Estimated by a model fitted to DFT

ML-estimated r2SCAN+rVV10 predicts that a film of rhombohedral As (0001) on tetragonal GeO₂ (110) (remark: this method failed a lab check: work of separation) has a work of separation W_sep of 0.39 J/m². ML-estimated r2SCAN+rVV10 gives P-6m2 TaN(10-11) on P63/mmc Ti(0001) a work of separation W_sep of 4.51 J/m². ML-estimated r2SCAN+rVV10 gives a film of La (111) on WB (110) (remark: this method has passed no lab check, and failed one on pairs that react) a work of separation W_sep of 3.12 J/m².